Estimated by a model fitted to DFT

monoclinic HfO2 (space group P21/c), B_Hf-Be_i complex / ML-HSE06 (remark: shallow levels aren't counted) / ε(+2/+1) − E_V: 0.32 eV
zinc-blende ZnSe, Zr-on-Zn substitution and one O atom in an interstitial position on neighbouring sites / estimated HSE06 (remark: shallow levels aren't counted) / E(+2/+1) − E_VBM: 1.86 eV
sinoite (Si2N2O), Mn on Si's site next to interstitial Cu / estimated HSE06 (remark: shallow levels aren't counted) / ε(+1/0) above the valence band maximum: 1.66 eV
beta-Si3N4 (space group P63/m), C on N's site next to interstitial Be / ML-HSE06 (remark: shallow levels aren't counted) / thermodynamic charge transition level (+1/-1) from the valence band: 4.4 eV
3C-SiC, N in place of one Si atom paired with O on the C site / surrogate HSE06 (remark: shallow levels aren't counted) / +3/+1 ionization level above the VBM: 0.42 eV
tetragonal rutile SnO2, complex of W replacing a Sn atom and a vacant Sn site / ML-estimated HSE06 (remark: shallow levels aren't counted) / -1/-2 level, VBM-referenced: 2.16 eV
HfSiO4 (space group I41/amd), first-neighbour pair formed by Ga on the Si sublattice and the Ta-on-Si substitution / surrogate HSE06 (remark: shallow levels aren't counted) / +2/+1 level relative to the VBM: 0.03 eV
Si-I, complex of a single Cr interstitial and interstitial F at nearest-neighbour separation / surrogate HSE06 (remark: shallow levels aren't counted) / thermodynamic +2/0 level above the valence band: 0.24 eV
wurtzite GaN, Si in place of one N atom paired with a V_Ga vacancy / ML-predicted HSE06 (remark: shallow levels aren't counted) / 0/-2 charge-state transition energy above the VBM: 2.44 eV
bulk hexagonal BN, one Zr atom in place of a host B atom immediately neighbouring Sn at a site normally held by B / estimated HSE06 (remark: shallow levels aren't counted) / (0/-1) level measured from the valence band maximum: 4.36 eV
SiGe, ordered as zinc blende (the real alloy is random), one Co atom in an interstitial position paired with Mn at a site normally held by Ge at nearest-neighbour distance / ML-predicted HSE06 (remark: shallow levels aren't counted) / energy of the +1/0 transition above the valence band top: 0.35 eV
bixbyite In2O3 (space group Ia-3), germanium on the indium site paired with scandium substituting for indium / ML-predicted HSE06 (remark: shallow levels aren't counted) / +2/+1 charge-state transition energy above the VBM: 0.24 eV